Neural-network predictions for materials that may not exist:

stack with a mixed oxide of germanium (75%) and barium (25%) between amorphous SiO2 and amorphous HfO2 by ML-r2SCAN meta-GGA (remark: a learned potential made the glass; this method failed a lab check; the HfO2 is largely crystalline) -> V_t shift -0.517 V
tetragonal LaPt5Ge2 (space group I4/mmm) by ML-r2SCAN meta-GGA -> formation energy per atom -0.63 eV atom⁻¹